At the ML-r2SCAN+rVV10 with HSE06 band edges level, the interface between CuAu(101) and SiO₂(110) (rutile type) shows an electron barrier height of 3.5 eV.
According to ML-r2SCAN with HSE06's shift, amorphous Si85B8Al7 oxide (remark: a learned potential made the glass; this method failed a lab check) has an estimated Tauc gap of 7.7 eV.
At the ML-r2SCAN+rVV10 level, Li₇La₇Cd₇BiTe₇O₄₄ (space group P1̄) shows an effective mass (holes) of 9 m_0.
At the ML-r2SCAN+rVV10 with HSE06 band edges level, a HoRh(110)/Sb₂Te₃(0001) Schottky contact (remark: this method failed a lab check; 4f levels left out) shows an electron barrier height of -0.2 eV.